ML-HSE06 + spin-orbit coupling predicts that Cd₀.₆₈₇₅Zn₀.₃₁₂₅Te/Mg₀.₆₂₅Hg₀.₃₇₅Te on a (110) CdTe substrate (remark: this method failed a lab check) has a valence band offset E_v(Zn₀.₃₁₂₅Cd₀.₆₈₇₅Te) − E_v(Hg₀.₃₇₅Mg₀.₆₂₅Te) of 0.24 eV.
ML-DFT (r2SCAN) gives Ni3Co13 in Amm2 a rigidity modulus of 99 GPa.
ML-DFT (r2SCAN) predicts that Al and Tl on each other's sites in TlAl3H10 in Pmma (charge: 0) has a total energy change on exchanging the positions of two nearby atoms of 2.49 eV.
ML-r²SCAN+rVV10 with HSE06 band edges predicts that a NbSe₃(001) contact on InGaSb₂(100) [zincblende (110)] (remark: this method failed a lab check) has an electron injection barrier of 0.10 eV.
ML-r²SCAN with HSE06 band edges gives a vacant S site (Va_S) in LiZn₃InS₅ in No. 1 (in the growth that favours it most) (remark: further charges may be stable) a ΔH_f (E_F = E_VBM + E_g/2) of 1.59 eV.
ML-DFT (r2SCAN) gives LaTi2Mn6Sn2Mo in Pnma a rigidity modulus of 51 GPa.
ML-hybrid DFT (HSE06) gives Se on the Ge site (Se_Ge) in Na₂GeSe₃ in No. 2 (remark: further charges may be stable) an E(0/−) - E_VBM of 1.74 eV.
ML-r²SCAN+rVV10 predicts that C₁₂H₁₀N₄ in No. 14 has a hole effective mass of 5.9 mₑ.
ML-DFT (r2SCAN) gives V₄Nb₂C₅ in No. 12 an electron-phonon resistivity at 300 K of 37.0 μΩ·cm.
ML-DFT (r2SCAN) predicts that BaScRu₂ in No. 225 has an electron-phonon resistivity at 300 K of 30.2 μΩ·cm.
ML-DFT (r2SCAN) predicts that Cs₂ZnGeTe₄ in No. 146 has a high-frequency dielectric constant ε_∞ of 5.72.
ML-r²SCAN+rVV10 with HSE06 band edges gives a NdCd(100) contact on monoclinic ZrO₂(110), fit 3 (remark: this method failed a lab check; 4f levels left out) an electron injection barrier of 0.61 eV.